# Surrogate-model predictions

Q: What does ML-r2SCAN with HSE06 band edges give for Si on N's site in C8H12N2O6 (P21) (remark: further charges may be stable)?
A: The (0/-1) charge transition level above the VBM is 3.34 eV.

Task: estimate the ML-DFT (r2SCAN) result for amorphous Te$_{0.55}$As$_{0.26}$Ge$_{0.19}$ (remark: a learned potential made the glass).
Answer: ε(0) 22.1